# Predictions of a model fitted to DFT for real and hypothetical materials

formula, functional, remark, result
(Al0.69Ga0.31)2O3 glass, ML-r²SCAN, a learned potential made the glass, total dielectric constant (electronic + ionic) 9.5
amorphous Si0.53Ti0.29Sr0.18O1.087N0.488, an ML model of a learned potential, -, mass density ρm 3.41 g cm⁻³